Formula; Space group; Case; Method; Electron band mass [m_e]
Ca1 F6 Mn2; P-3m1; -; ML-r2SCAN+U+rVV10; 0.55
SrSe2F10; C2/c; -; ML-r2SCAN+rVV10; 2.50
Ag1 Cr1 Hf1 S4; Imma; -; ML-r²SCAN; 0.54
Cs1 Ga11 Sb12; C2; -; ML-r2SCAN+rVV10; 0.110
Au2 P4 Sr1; Fddd; -; ML-r²SCAN; 0.33
At2 Zn1; P4_2/nmc; -; ML-r²SCAN; 0.156
ZnGa4CSi3O15; P21/m; carriers: electrons; ML-HSE06 with spin-orbit coupling where it matters, over all directions; 0.46
Cs7 Sb1 Te2; Pbam; -; ML-r2SCAN+rVV10; 0.33
Ni2 O6 Sc1 Ta1; R3; -; ML-r2SCAN+U; 6.1
As5 Ba8 H1; I-4; -; ML-r²SCAN; 1.35
ordered Cs0.25Rb0.25K0.5I; P2/m; -; ML-r2SCAN+rVV10; 0.36
ordered Ag2Sr0.5Ca0.5SiO4; Pbcm; -; ML-r²SCAN; 0.51
C4 Cs1 F9 O3 S1; C2/c; -; ML-r2SCAN+rVV10; 3.7
Cs1 F1 Se2 Th1; P2_1/m; -; ML-r2SCAN+rVV10; 1.28
Ge8 O27 S2 Se1 Ti4; C2; -; ML-r²SCAN; 12.0
C15H16GaO2; P2_1; -; ML-r2SCAN+rVV10; 7.4